amorphous Bi49Zr28Hf23 oxide; ML-r2SCAN (remark: a learned potential made the glass); static relative permittivity: 24.4